Machine-learning estimates, not calculations

* Hf0.5Zr0.5O2 in hafnia's polar orthorhombic form, with Hf and Zr in alternate (001) planes, first-neighbour pair formed by Hf on the O sublattice and a vacancy on the O sublattice: ML-predicted HSE06 association energy for Hf_O(+6) + v_O(+2) → Hf_O–v_O(+8) -0.49 eV